ML estimates (not first-principles results).

With ML-r²SCAN+rVV10, we obtain for the (0001) surface of CsLuS2 (P63/mmc) an IP of 1.7 eV.

With ML-r2SCAN, we obtain for a (102)-oriented surface of monoclinic Sr2Si3O8 (P2_1/c, no. 14) an IP of 5.0 eV.

Calculations on the (0001) surface of CaTa2O6 (P-31m) with ML-r2SCAN yield an IP of 5.9 eV.

With ML-r2SCAN, we obtain for a (100)-oriented surface of orthorhombic TiCuNaS3 (Pnma, no. 62) an IP of 3.0 eV.

Calculations on a (103)-oriented surface of tetragonal Sn4Au4Zr2Hf (I-42m, no. 121) with ML-r2SCAN yield an IP of 4.3 eV.

With ML-r²SCAN+U, we obtain for the (110) surface of Zn2As2O7 (C2/c) an IP of 8.0 eV.

With ML-r2SCAN, we obtain for a (010)-oriented surface of monoclinic InAuSeS (Cc, no. 9) an IP of 6.1 eV.

Calculations on the (011) surface of LiSrN (Pnma) with ML-r2SCAN yield an IP of 2.1 eV.